(ZrO₂)₀.₇₇₃(Nb₂O₅)₀.₀₈(Y₂O₃)₀.₀₈₆(Al₂O₃)₀.₀₆₁ glass by ML-r2SCAN+rVV10 (remark: a learned potential made the glass) => density ρ 5.23 g cm⁻³
amorphous W65Ge35 oxide by ML-r2SCAN+rVV10 (remark: a learned potential made the glass) => density ρ 4.88 g cm⁻³
In₂O₃–ZnO–Ga₂O₃ glass (27.2 mol% In₂O₃, 52.9 mol% ZnO, 19.9 mol% Ga₂O₃) by ML-r2SCAN+rVV10 (remark: a learned potential made the glass) => density ρ 6.03 g cm⁻³
amorphous Ga63Zn24N13 oxide by ML-r2SCAN+rVV10 (remark: a learned potential made the glass) => density ρ 5.09 g cm⁻³
Sn₇Te₈₇S₆ glass (at.%) by ML-r2SCAN+rVV10 (remark: a learned potential made the glass) => density ρ 5.71 g cm⁻³
Ge₄₃Te₂₅Se₃₂ glass (at.%) by ML-r2SCAN+rVV10 (remark: a learned potential made the glass) => density ρ 5.00 g cm⁻³
(SiO₂)₀.₇₅₄(GeO₂)₀.₁₉₉(Al₂O₃)₀.₀₄₇ glass by ML-r2SCAN+rVV10 (remark: a learned potential made the glass) => density ρ 2.54 g cm⁻³
(HfO₂)₀.₅₂₁(TiO₂)₀.₄₃₈(Nb₂O₅)₀.₀₄₂ glass by ML-r2SCAN+rVV10 (remark: a learned potential made the glass) => density ρ 6.85 g cm⁻³